These calculated values have been blurred a little, so none is exact

With approximate HSE06, we obtain for the B_C–Be_Si complex in 4H-silicon carbide (remark: B_C–Be_Si can rearrange into a lower defect) a transition level below conduction band (-1/-2) of 0.83 eV.
With approximate HSE06, we obtain for the Be_B–Be_B complex in c-boron nitride (remark: a level of Be_B–Be_B(0) may be missing) a transition level below conduction band (0/-1) of 5.73 eV.